Estimates for ideal, clean interfaces

the orthorhombic FeB(001)/hexagonal PtSb(10-10) interface was studied in ML-estimated r2SCAN+rVV10, where its W_sep equals 2.3 J m⁻².
the tetragonal TeO2(101)/orthorhombic ScAlO3(110) interface was studied in ML-estimated r2SCAN+rVV10, where its W_sep equals 1.6 J m⁻².
the orthorhombic Pd3Te2(021)/1T-PdTe2(0001) interface was studied in ML-estimated r2SCAN+rVV10, where its W_sep equals 1.3 J m⁻².
the tetragonal TiSb2(112)/hexagonal LaCu2(0001) interface was studied in ML-estimated r2SCAN+rVV10, where its W_sep equals 2 J m⁻².
Within ML-estimated r2SCAN+rVV10, the orthorhombic Pd3Te2(010)/B2 TiRe(100) interface is found to have a W_sep of 3.5 J m⁻².
Within ML-estimated r2SCAN+rVV10, the cubic LaPb3(100)/cubic LaNi2(110) interface is found to have a W_sep of 1.9 J m⁻².
Within ML-estimated r2SCAN+rVV10, the AuCu3-type TmIn3(100)/tetragonal PbTiO3(100) interface (remark: this method failed a lab check: work of separation) is found to have a W_sep of 1.7 J m⁻².
Within ML-estimated r2SCAN+rVV10, the rhombohedral LaCuO2(01-12)/orthorhombic FeSe2(101) interface is found to have a W_sep of 0.6 J m⁻².
Within ML-estimated r2SCAN+rVV10, P63/mmc Ti2GaN(0001) on P42/mmc PtS(101) (remark: this method failed a lab check: work of separation) is found to have a W_sep of 4 J m⁻².
Within ML-estimated r2SCAN+rVV10, the rhombohedral PdCoO2(0001)/cubic Nb3Pt(110) interface is found to have a W_sep of 5.5 J m⁻².
Within ML-estimated r2SCAN+rVV10, the orthorhombic Zr2Se(100)/tetragonal Ba2ZrO4(110) interface (remark: this method failed a lab check: work of separation) is found to have a W_sep of 1 J m⁻².
the α-CdP2(100)/hexagonal BN(0001) interface was studied in ML-estimated r2SCAN+rVV10, where its W_sep equals 0.3 J m⁻².
the orthorhombic HfSi(001)/tetragonal FePt(001) interface was studied in ML-estimated r2SCAN+rVV10, where its W_sep equals 3.8 J m⁻².
P63/mmc La(0001) on I4/mmm TaNi2(112) was studied in ML-estimated r2SCAN+rVV10, where its W_sep equals 3.6 J m⁻².
Fd-3m HfMo2(111) on P42/mnm CrO2(101) was studied in ML-estimated r2SCAN+rVV10, where its W_sep equals 4.4 J m⁻².
Within ML-estimated r2SCAN+rVV10, the tetragonal LaOCl(001)/tetragonal Cu2CdSnS4(001) interface is found to have a W_sep of 0.4 J m⁻².